Estimated by a model fitted to DFT

Compound  Space group  Case  Theory  Remark  Result
TiO2  P42/mnm  Ni migration by the interstitial mechanism, rutile, charge 0  estimated DFT-r2SCAN  -  migration barrier 0.57 eV
zinc-blende GaAs  F-43m  Cd on Ga's site next to Nb on Ga's site  ML-DFT-HSE06  -  binding energy (positive if they attract) (Fermi level at the valence band's top) 0.6 eV
wurtzite GaN  P63mc  P on N's site next to Y on Ga's site  ML-predicted DFT-HSE06  -  binding energy (positive if they attract) (P_N(+1) + Y_Ga(0) + 4 h⁺ → P_N–Y_Ga(+5)) 0.24 eV
B1 magnesium oxide  -  Y<sub>Mg</sub>-N<sub>O</sub>  estimated DFT-HSE06  -  binding energy (positive if they attract) (Fermi level at mid-gap) 0.8 eV
c-indium(III) oxide  -  O<sub>i</sub>-V<sub>In</sub>  ML-DFT-HSE06  shallow levels aren't counted  transition level above valence band (0/-1) 2.04 eV
4H-silicon carbide  -  Cd<sub>i</sub> migration, q=+2  estimated DFT-r2SCAN  -  migration barrier 1.17 eV
wurtzite zinc oxide  -  H<sub>i</sub> migration, q=-1  surrogate DFT-r2SCAN  -  migration barrier 1.12 eV
HfZrO<sub>4</sub> (HZO)  Pc  V<sub>Hf</sub>-Be<sub>Hf</sub>, an ordered alloy  estimated DFT-HSE06  -  binding energy (positive if they attract) (between neutral defects) 1.78 eV